Estimates from a network trained on simulations (not first-principles results):

1. Li$_2$CoGeO$_4$ [Pn$\bar{3}$m]: ML-r2SCAN+U shear modulus of elasticity 56 GPa
2. Lu3PC [Pm-3m], (110) surface: ML-DFT (r2SCAN) work function φ 2.88 eV
3. amorphous 57.5SnO$_2$–32SiO$_2$–10.5Ga$_2$O$_3$ (mol%): ML-r2SCAN with HSE06's shift (remark: a learned potential made the glass; this method failed a lab check) estimated Tauc optical gap 3.06 eV
4. GaP/Al$_{0.375}$Ga$_{0.625}$As$_{0.875}$Sb$_{0.125}$ heterojunction, coherently strained to (001)-oriented GaAs: ML-HSE06 with spin–orbit coupling (remark: this method failed a lab check) valence band lineup (GaP measured from Al$_{0.375}$Ga$_{0.625}$As$_{0.875}$Sb$_{0.125}$) -0.32 eV